# Neural-network predictions for materials that may not exist

Compound; Space group; Case; Method; Remark; Result
tetragonal Zr₂OsIrZn₂(201); P4̄m2; -; ML-r2SCAN; -; surface energy 1.87 J/m²
monoclinic Ag₂MgCO₄; Pc; -; ML-r²SCAN, without spin-orbit coupling, averaged at 300 K, over all directions; -; mean hole mass 4.6 mₑ
Ir with Mg in solid solution (500 K); -; -; ML-r2SCAN; -; free energy of segregation to grain boundaries -0.44 eV
Y(0001)–ML GeS interface; -; -; ML-r²SCAN+rVV10; -; unrelaxed work of separation 4.75 J/m²
non-crystalline Se₃₄Ga₂₉Te₂₅P₁₂; -; -; ML-r²SCAN with HSE06's shift; "a learned potential made the glass; this method failed a lab check"; estimated Tauc gap 1.12 eV
orthorhombic BaNi₁₀P₆; Cmce; -; ML-r2SCAN; -; shear modulus 65 GPa
amorphous B95Al5 oxynitride with 15% N; -; -; ML-HSE06; a learned potential made the glass; estimated gap with tail states 4.89 eV
triclinic LiPbF₃; P1̄; -; ML-r2SCAN; -; shear modulus 16.8 GPa
tetragonal Sc₂Ru₂Au₂O₇(001); P4/nmm; -; ML-r²SCAN+rVV10; -; surface energy 1.10 J/m²
orthorhombic K₄Sr₂Zr₂TaF₂₁; Pnna; -; ML-HSE06; -; estimated band gap 7.61 eV
Pt₂Si₃(101̄0) on SnTe(100), lattice match 3; -; -; ML-r²SCAN+rVV10 with HSE06 band edges; this method failed a lab check; electron barrier 0.47 eV
non-crystalline SrO-doped SiO₂ (13 mol% SrO); -; -; ML-r2SCAN; a learned potential made the glass; estimated gap with tail states 4.43 eV
BaAl4Te7; Pmn21; (100) surface, from the bulk band edges; ML-HSE06; -; ionization potential 5.37 eV
P63/mmc Hf(0001) on P63/mmc ScAl3C3(0001); -; -; ML-r²SCAN+rVV10 with HSE06 band edges; this method failed a lab check; electron barrier 0.55 eV
Ta₂Se–ML SnO interface; -; -; ML-r²SCAN+rVV10 with HSE06 band edges; this method failed a lab check; electron barrier 1.64 eV
NiMoF; Pmn21; -; ML-HSE06; -; estimated band gap 0.00 eV
monoclinic Na₄CuAgP₂; C2/m; -; ML-HSE06; -; estimated band gap 1.29 eV
monoclinic Sc₅GeSe₅; C2/m; -; ML-r2SCAN; -; plasma frequency 2.72 eV
monoclinic Ag₃Sb₃Mo₂O₁₅; C2/m; -; ML-r2SCAN; -; bulk modulus 87 GPa
Si(110)/Mo₂N interface, with As segregated at the interface; -; -; ML-r2SCAN; -; interface energy 0.86 J/m²
MgS(100) on a cubic SrZrO₃(100) substrate; -; -; ML-r²SCAN+rVV10 with HSE06 band edges; -; valence offset (film less substrate) 1.46 eV
hexagonal Rb₃AcBi₂O₆; P6₃/mmc; -; ML-HSE06; -; estimated band gap 3.87 eV
hexagonal Ru₇C; P6̄m2; -; ML-r2SCAN; -; shear modulus 205 GPa
β-Al₁.₂₅In₀.₅Ga₀.₂₅O₃/β-Ga₀.₅Al₁.₅O₃ heterostructure, (010) orientation, at the in-plane lattice constant of β-Ga₂O₃; -; -; an ML model of a dielectric-dependent hybrid+SOC; this method failed a lab check; electron barrier from the first layer into the second 1.07 eV
Bi; R-3m; dilute Cu solute; ML-r²SCAN+rVV10; -; heat of solution from its element 1.65 eV
KNaCdO2; C2/c; -; ML-HSE06; -; electronic permittivity 3.22
SiGe₃–a-Sm₀.₈Sr₀.₂O₁.₂N₀.₁₃ interface; -; -; ML-r²SCAN with hybrid band edges; "a learned potential made the glass; this method failed a lab check; 4f levels left out"; electron barrier 1.70 eV
orthorhombic Ti₂Cu₃Al₃; Pmmm; -; ML-r2SCAN; -; plasma frequency 3.92 eV
triclinic Mn₂CdGa₂Sn₆I₁₄Br₂Cl₈; P1̄; -; ML-HSE06+D3; -; estimated band gap 2.86 eV
Na3Dy2AuO5; P63mc; -; ML-r2SCAN; -; mean lattice thermal conductivity with one isotope of each element at 300 K by the Boltzmann equation in r2SCAN 4.0 W/(m K)
orthorhombic ScRhO(130); Cmcm; -; ML-PBEsol; -; work function 3.78 eV
GdScO₃(100) covered by MoC(112̄0); -; -; ML-r²SCAN+rVV10; this method failed a lab check; work of separation 2.24 J/m²